Estimates for ideal, clean interfaces

When R-3m RbTmS2(10-11) on P42/mnm CoF2(100) is calculated with surrogate r²SCAN+rVV10, the work of separation per unit area is 0.67 J m⁻².

When PbCl2(100)/AgScO2(01-12) is calculated with surrogate r²SCAN+rVV10, the work of separation per unit area is 0.59 J m⁻².